To the reader: each result here is what a machine-learned model estimates the named functional would give, not a calculation or measurement. Some random noise has been added.

Within the estimated HSE approximation, the interstitial binding energy (relative to the existing neutral cluster and a distant neutral interstitial, positive if bound) for diamond-cubic Ge containing an interstitial hydrogen atom attached to a vacant site bordered by three Be in substitutional positions takes the value 2.0 eV.
Applied to C on In's site next to O on P's site in zinc-blende InP (F-43m), estimated HSE gives the binding energy (positive if they attract) (between neutral defects) as about 0.8 eV.
Property: interfacial segregation energy; system: tellurium occupying one Si site at the interface of PdGe on Si (100) (remark: an idealized interface); estimated r²SCAN value: about -2.30 eV.
In this work, the binding energy of the complex for neutral defects (energy released on pairing) for C_{O}-Te_{O} in ceria (cerium dioxide) (Fm-3m) at the estimated HSE level is 1.7 eV.
Property: binding energy E_b (positive means attraction) for neutral defects; system: the complex formed by substitutional palladium on the germanium site and the silver interstitial in zinc-blende SiGe (modeled as an ordered alloy); estimated HSE value: 1.5 eV.
The estimated HSE value of the binding energy (positive if they attract) (between neutral defects) for the Ti interstitial adjacent to the Nb interstitial in beta-Si₃N₄ is 1.7 eV.
Here the interfacial segregation energy (energy at the preferred interface site, taking the semiconductor interior as zero) for interstitial niobium at the junction of RhGa and Si (111) (remark: an idealized interface) is given by estimated r²SCAN as -2.7 eV.
Within the estimated r²SCAN approximation, the relaxed work of adhesion for the Ni (001)/YF<sub>3</sub> (111) interface with 8.4 magnesium atoms per square nanometre (remark: not checked against measurements) takes the value 0.6 J m-2.
For reference, the estimated HSE pair binding energy for neutral pair from neutral constituents (isolated defects minus complex) for the (As_Ge + Zr_i) complex in diamond-cubic germanium (Fd-3m, no. 227) is 0.47 eV.
